Surrogate-model predictions

Task: estimate the estimated HSE06 result for a nearest-neighbor pair of selenium on the oxygen site and a nitrogen atom occupying an oxygen site in HfO2 (Pca21) (remark: shallow levels aren't counted).
Answer: transition level above valence band (-1/-3) 5.95 eV

Q: What does ML-HSE06 give for the nearest-neighbour configuration of S occupying one C site and a single In atom replacing Si in 3C-SiC?
A: The charge-neutral pair binding energy is 3.1 eV.